Estimates for ideal, clean interfaces

Formula, Functional, Separation work [J m-2]
tetragonal V8N (100) deposited on L10 NbIr (110), estimated r2SCAN+rVV10, 5.6
Pnma PtSi(100) on Pm-3m PrMg(110), estimated r2SCAN+rVV10, 3